These calculated values have been blurred a little, so none is exact.

The E_F − E_v at the interface that approximate r2SCAN+rVV10 with HSE06 band edges assigns to an I4/mmm Pt₂Si (101) contact on I4₁/a HfGeO₄ (001) (remark: this method failed a lab check: a barrier's change between two metals on one substrate) is about 4.44 eV.
In the case of a Σ = 5 (310) CSL boundary in Mo containing a monovacancy at the site of large atomic volume, the ΔE_seg per defect from approximate r²SCAN is about -2.91 eV.
The table lists the approximate r²SCAN metastable (0/+) charge transition level above the VBM for an O vacancy adjacent to an O vacancy in theta-Al₂O₃ (C2/m, #12) as about 2.47 eV.
With exchange and correlation described by approximate r²SCAN, the metastable (2-/-) charge transition level above the VBM for Zr on La's site next to a vacancy of La in hexagonal La2O3 (P-3m1) is about -0.18 eV.
According to approximate HSE, the binding energy of the complex for neutral defects (positive = bound) for F on N's site next to O on N's site in wurtzite GaN (P63mc) equals 0.77 eV.
Going by approximate r2SCAN+rVV10 with HSE06 band edges, the E_F − E_v at the interface for a Pm-3m TiIr₃ (110) contact on Pbam Ca₂SnO₄ (101) (remark: this method failed a lab check: a barrier's change between two metals on one substrate) should be about 2.5 eV.
Here the metastable (+/2+) charge transition level below the CBM for a P vacancy adjacent to Mg on the Ga site in zinc-blende GaP is given by approximate HSE as about 1.96 eV.
This section concerns Mn interstitial migration in zinc-blende GaAs (q=+1, unpaired electrons: 4), whose barrier to long-range migration in three dimensions in approximate HSE is about 0.20 eV.
Question: For carbon occupying the arsenic site at the boundary between the In₀.₂₅Ga₀.₇₅As layer and the underlying GaAs(001) (0.78×10¹⁴ atoms/cm²), what is the energy to transfer the dopant from the GaAs interior to the interface in approximate r²SCAN? Answer: about -0.12 eV.
Using approximate HSE, we find that the binding energy of the complex for Be_{C}⁻ + O_{C}⁺ → (Be_{C}–O_{C})⁰ (positive = bound) for a substitutional O impurity adjacent to a substitutional Be impurity in cubic diamond (C) is 5.29 eV.
In the approximate r²SCAN description of an As vacancy adjacent to C on the As site in zinc-blende AlAs, the metastable (+/2+) charge transition level above the VBM is about 0.7 eV.
System: an O interstitial adjacent to Mg on the Si site in 4H-SiC (P6₃mc, #186); functional: approximate r²SCAN; binding energy of the complex for Mg_{Si}⁰ + Oᵢ⁰ → (Mg_{Si}–Oᵢ)⁰ (positive = bound): 0.96 eV.
The binding energy of the complex for Fermi level at the host's own trapped hole's level (positive = bound) for Y on the Ge site adjacent to P on the Ge site in α-quartz GeO₂ (remark: the host may rearrange around P_Ge–Y_Ge(+2); Y_Ge can rearrange into a lower defect; the host may rearrange around Y_Ge(+2); a lower state of Y_Ge(+2) may be missing), according to approximate HSE, is -0.02 eV.
With the approximate r2SCAN+rVV10 with HSE06 band edges functional, the conduction band lineup (CaSc₂O₄ measured from AgSbF₆) for the Pnma CaSc₂O₄ (001)/Ia-3 AgSbF₆ (100) interface works out to 4.2 eV.
Checked the approximate HSE metastable (2+/3+) charge transition level below the CBM for N on the O site adjacent to Ga on the Ge site in argutite (GeO₂) (remark: Ga_Ge–N_O(+3) has rearranged away from the named sites) and got about 2.3 eV.
